Estimates, from a fitted model

For each compound: ML-estimated heat of formation [eV per atom]; ML-estimated thermal conductivity [W/(m K)]; ML-estimated average volume per atom [Å³]; ML-estimated highest phonon frequency [cm⁻¹]
CaRh4O7: -1.38 6.4 10.77 670
MnSb2: -0.13 9 22.7 200
KSc3F10: -4.11 3.1 13.59 590
In3Se8: -0.41 0.75 27.4 260
AuSe2: -0.05 2.5 23.1 220
Li3MoN3: -0.70 5.4 11.55 940
S9Bi8: -0.31 0.9 26.5 260
Zn2CrS5: -0.72 2.3 20.9 470